ML-DFT-HSE06 predicts that the (13-1) Ag2Sb2SiS6 surface (C2/m) (from the bulk band edges) has an ionization potential (IP) of 5.46 eV.
ML-DFT-HSE06 gives the (11-1) Ba5Sr2BeAl6O17 surface (P-1) (from the bulk band edges) an ionization potential (IP) of 5.82 eV.
ML-DFT-r2SCAN predicts that the (110) surface of C12H12NaO12Y (C2221) (from the bulk band edges) has an ionization potential (IP) of 6.20 eV.
ML-DFT-HSE06 predicts that a (10-10) slab of barium hexafluoronickelate(IV) (R-3m) (from the bulk band edges) has an ionization potential (IP) of 10.72 eV.